Surrogate-model predictions

| formula | symmetry | system | theory | migration barrier [eV] |
|---|---|---|---|---|
| Ag | Fm-3m | Ga migration by the vacancy mechanism, fcc, on Ag's site, paired with a vacancy of Ag | estimated r2SCAN | 0.55 |
| zinc-blende ZnTe | #216 | Te-vacancy-assisted migration of Te-site I, charge state +3 | ML-predicted r2SCAN | 1.56 |
| zinc-blende indium monophosphide | #216 | interstitial vanadium diffusion, charge state +2 | ML-estimated r2SCAN | 1.4 |
| ZnSe | F-43m | As migration by the vacancy mechanism, zinc-blende, on Se's site, paired with a vacancy of Se, charge +1 | ML-estimated HSE06 | 1.69 |
| 4H-carborundum | #186 | Si-vacancy-assisted migration of Si-site O, charge state +2 | estimated HSE06 | 7.63 |
| bixbyite yttrium(III) oxide | #206 | O-vacancy-assisted migration of O-site S, charge state +2 | ML-estimated r2SCAN | 1.87 |
| AlAs | F-43m | S migration by the interstitial mechanism, zinc-blende, charge 0 | estimated HSE06 | 1.18 |
| In2O3 | Ia-3 | Ga migration by the interstitial mechanism, bixbyite, charge +3 | ML-r2SCAN | 1.01 |
| TiO2 | P42/mnm | Ta migration by the interstitial mechanism, rutile, charge +5 | ML-estimated r2SCAN | 1.29 |
| ZnO | P63mc | Au migration by the interstitial mechanism, wurtzite, charge -1 | ML-estimated r2SCAN | 0.92 |
| GaAs | F-43m | Na migration by the vacancy mechanism, zinc-blende, on Ga's site, paired with a vacancy of Ga, charge -5 | estimated HSE06 | 2.12 |
| diamond-cubic carbon | #227 | interstitial Zn diffusion, charge state 0 | ML-r2SCAN | 2.17 |
| monoclinic hafnium dioxide | #14 | Hf-vacancy-assisted migration of Hf-site B, charge state -5 | estimated HSE06 | 2.74 |
| rhombohedral lithium metatantalate | #161 | interstitial Ge diffusion, charge state +4 | ML-HSE06 | 2.63 |
| ZrO2 | P42/nmc | Ca migration by the vacancy mechanism, tetragonal, on Zr's site, paired with a vacancy of Zr, charge -6 | ML-estimated HSE06 | 2.95 |
| SiO2 | P3221 | Hf migration by the interstitial mechanism, α-quartz, charge 0 | ML-estimated r2SCAN | 1.4 |
| Ga2O3 | C2/m | Mo migration by the interstitial mechanism, β-phase, charge +3 | ML-r2SCAN | 1.45 |
| θ-aluminium oxide | #12 | O-vacancy-assisted migration of O-site S, charge state -2 | ML-r2SCAN | 4.59 |
| ordered zinc-blende SiGe | #216 | interstitial Ta diffusion, charge state +2 | surrogate r2SCAN | 2.12 |
| wurtzite beryllium monoxide | #186 | interstitial Cr diffusion, charge state +3 | estimated r2SCAN | 2.18 |
| zircon-type hafnium(IV) silicate | #141 | interstitial W diffusion, charge state +1 | ML-HSE06 | 1.07 |
| bixbyite scandium(III) oxide | #206 | interstitial Ta diffusion, charge state +1 | ML-estimated r2SCAN | 1.99 |
| rhombohedral lanthanum aluminum oxide | #167 | interstitial Co diffusion, charge state 0 | ML-r2SCAN | 1.44 |
| fluorite-type calcium difluoride | #225 | interstitial Br diffusion, charge state +1 | ML-estimated HSE06 | 1.17 |